The following values are all machine-learning estimates of the named functional's results, rather than calculations or measurements. Some random noise has been added.

Our surrogate r2SCAN meta-GGA estimate of the work of separation for an overlayer of Cd(0001) on Al-terminated AlB2(0001) with H at an areal density of 9.2 nm^-2 at the buried interface (remark: not checked against measurements) is about 0.45 J/m2.
The surrogate HSE06 hybrid DFT result for the association energy (neutral defects, > 0 is attractive) of interstitial Cu next to interstitial F in diamond cubic Si (Fd-3m) is 0.9 eV.
For interstitial Cl at the interface that SiGe(110) forms with LaGe (remark: an idealized interface), the segregation energy at the surrogate r2SCAN meta-GGA level of theory is -5.28 eV.
The surrogate HSE06 hybrid DFT value of the binding energy (positive if they attract) (between neutral defects) for a B interstitial complexed with substitutional Pd on the Ca site (B_{i}–Pd_{Ca}) in fluorite calcium fluoride is about 4.56 eV.
What does surrogate r2SCAN meta-GGA give for the minimum segregation energy (interface minus semiconductor interior, at the most favourable site) of a single Al interstitial at the junction of Pt (fcc) and Si(111) (remark: an idealized interface)? -3.7 eV.
The predicted neutral-pair binding energy (positive when the pair is more stable than its separate neutral parts) for an added W atom on top of the layer and an added B atom on top of the layer in adjacent positions in the WSe2 monolayer lattice, using surrogate HSE06 hybrid DFT, is 1.0 eV.
Using surrogate r2SCAN meta-GGA, we find that the impurity-modified work of separation for the Al(111)-on-LaB6(111) interface carrying O at a coverage of 0.69 ML (remark: not checked against measurements) is 0.22 J/m2.
If you need the relaxed adhesion energy (work per area to split the interface, minimized over which surface keeps the impurity) for W(110)/IrO2(100) with Cl at an areal density of 9.4 nm^-2 between film and substrate (remark: not checked against measurements), surrogate r2SCAN meta-GGA gives 0.0 J/m2.
In surrogate HSE06 hybrid DFT, the association energy (neutral defects, positive = bound) associated with the complex formed by Ti-site Mn and Ti-site Hf in anatase (titanium dioxide) is about 0.3 eV.
If you need the complex binding energy (energy released on pairing) for neutral pair from neutral constituents for the O vacancy neighboring the Ti interstitial (V_O–Ti_i) in zircon-type ZrSiO4, surrogate HSE06 hybrid DFT gives 2.4 eV.
Density functional theory with surrogate r2SCAN meta-GGA puts the relaxed interfacial work of separation for Pt(001) deposited over a sheet density of 1.2e15 Si atoms per cm² on PtCoO2(11-20) (remark: not checked against measurements) at about 2.23 J/m2.
